# Predictions of a model fitted to DFT for real and hypothetical materials

compound; space group; functional; remark; highest zone-center phonon frequency [cm⁻¹]
orthorhombic Ag2Se; Pnnm, No. 58; ML-r2SCAN; without LO-TO splitting; 179
AsN7Cl2O14; P63/mmc; ML-r2SCAN; without LO-TO splitting; 1897
orthorhombic CsSr2UO5; Immm, No. 71; ML-r2SCAN+U; without LO-TO splitting; 649
monoclinic AgCu2O2(SO4)2; C2/m, No. 12; ML-r2SCAN; without LO-TO splitting; 1271
BiSbB6O12; P2; ML-r2SCANh; without LO-TO splitting; 1551
rhombohedral Na2ZrTeO6; R3, No. 146; ML-HSE06; without LO-TO splitting; 768
orthorhombic Ba3Li3Lu3Ga4Te2S13; Cmcm, No. 63; ML-r2SCAN; without LO-TO splitting; 438
monoclinic PbTiO3; P21/c, No. 14; ML-PBE0; without LO-TO splitting; 814
triclinic ZnTaO3F; P-1, No. 2; ML-r2SCAN; without LO-TO splitting; 939
monoclinic Ba2MgTi2O7; Cm, No. 8; ML-r2SCAN; without LO-TO splitting; 745
monoclinic Ba8GaSn2; C2/m, No. 12; ML-r2SCAN; without LO-TO splitting; 127
monoclinic NaAl6Ag5S12; Cc, No. 9; ML-r2SCAN; without LO-TO splitting; 488